crystal; functional; shortest interatomic distance across the interface [Å]
LaFeO3(100) (Pnma)/PbS(110) (Fm-3m); ML-r2SCAN+rVV10; 2.41
Ti2AlN(0001) (P63/mmc)/Bi2Te3(0001) (R-3m); ML-r2SCAN+rVV10; 2.65
Fm-3m Cu(100) on Fm-3m SnF3(100); ML-r2SCAN+rVV10; 2.09
I41/amd Sn(101) on Fm-3m Al(111), fit 2; ML-r2SCAN+rVV10; 2.80
PbZrO3(100) (Pbam)/Al2O3(100) (C2/m); ML-r2SCAN+rVV10; 1.91
Fd-3m ZrW2(111) on P-421m AgYTe2(101); ML-r2SCAN+rVV10; 2.72
FeCo(110) (Pm-3m)/Na3P(0001) (P63/mmc); ML-r2SCAN+rVV10; 2.42
Mg3NF3(100) (Pm-3m)/Bi2In4S9(100) (P21/m); ML-r2SCAN+rVV10; 2.37
SrZrO3(010) (Pnma)/BaCu2Se2(001) (Pnma); ML-r2SCAN+rVV10; 2.02
FePt(100) (P4/mmm)/InS(100) (Pnnm); ML-r2SCAN+rVV10; 2.29
MoO2(010) (P21/c)/Ti2C(110) (Fd-3m), coincidence cell 3; ML-r2SCAN+rVV10; 1.85
P63/mmc Ti3Al(10-10) on R-3m Al4C3(0001); ML-r2SCAN+rVV10; 2.25